| Formula | Space group | Functional | Largest atomic moment [μB] |
|---|---|---|---|
| orthorhombic GaOsScCdBa<sub>4</sub>O<sub>12</sub> | Pmmn | ML-r2SCAN+U+rVV10 | 0.83 |
| Ta2Cu3Ga | P63/mmc | ML-r2SCAN meta-GGA | 0.49 |
| tetragonal Sn<sub>3</sub>Be<sub>2</sub>OsFe<sub>2</sub> | P4/mmm | ML-r2SCAN meta-GGA | 2.36 |
| tetragonal Co<sub>4</sub>LaCa | I-4m2 | ML-r2SCAN meta-GGA | 1.72 |